Tl₄P₂WS₉ (space group Cm), (010) face by ML-r2SCAN+rVV10 -> surface energy per unit area 0.3 J m-2
a-Te–La–B–O–N (23.4 at.% Te, 11.3 at.% La, 3 at.% B, 50.5 at.% O and 11.8 at.% N) by ML-r2SCAN+rVV10 (remark: a learned potential made the glass) -> per-atom formation energy -1.8 eV per atom